Estimates, from a fitted model

# ML-estimated atomic volume [Å³]; ML-estimated formation enthalpy per atom [eV/atom]
K2URh3O6, 14.5, -1.9
U4Ag4Bi2Mo2O23, 14.3, -2.2
Sr2GdPaO6, 15.8, -3.6
YThGe3, 23, -0.8
Na3ThH6O8, 10.7, -1.7
NiO8SmU2, 13.0, -3.2
NpTlTe2O8, 16.0, -1.7
UFeNi, 14.7, -0.20